VGa2Sb2O7 in No. 63, 300 K by ML-r2SCAN+U => lattice thermal conductivity κl in the c direction 6 W/(m K)
Ca3La2Nb2Fe4O16 in No. 14, 300 K by ML-r2SCAN meta-GGA => lattice thermal conductivity κl in the c direction 3.2 W/(m K)
CuInRhO4 in No. 91, 300 K by ML-r2SCAN meta-GGA => lattice thermal conductivity κl in the c direction 3.1 W/(m K)
CuO2 in C2/m, at 300 K by ML-r2SCAN+U+rVV10 => lattice thermal conductivity κl in the c direction 10 W/(m K)